All values below are estimates from a machine-learned model of what the named method would give, not calculations or measurements. Some random noise has been added.

With exchange and correlation described by estimated HSE06, the vacancy-dopant cluster binding energy (amount by which the neutral cluster lies below all its isolated neutral parts) for a vacant site bordered by one P and three Sb in substitutional positions in silicon is about 6.2 eV.
According to estimated HSE06, the binding energy (drop in energy from two distant neutral defects to one neutral pair) for the first-neighbour pair formed by the H_Ge substitutional defect and Pt at an interstitial site in SiGe, ordered as zinc blende (the real alloy is random) equals 4.3 eV.
The estimated HSE06 number for the neutral-pair binding energy (positive when the pair is more stable than its separate neutral parts) of the Fe_Ge substitutional defect immediately neighbouring a single P atom replacing Si in SiGe, ordered as zinc blende (the real alloy is random) is 1.73 eV.
Estimated HSE06 puts the pairwise binding energy for a pair of adjacent defects in SiGe, ordered as zinc blende (the real alloy is random) comprising one In atom in place of a host Ge atom and a single Pt interstitial (remark: all defects neutral) at 1.2 eV.
